# Estimates from a network trained on simulations for possibly hypothetical materials (not first-principles results)

[ML-optB86b-vdW] rhombohedral BaF12V2 (space group #148): maximum on-site magnetic moment = 0.71 μB
[ML-r²SCAN+U+rVV10] tetragonal O16Ti3V6 (space group #141): maximum on-site magnetic moment = 1.51 μB